ML-r2SCAN meta-GGA gives TlZnHgTe₃ (I4̄, no. 82) a ΔH_f of -0.26 eV/atom.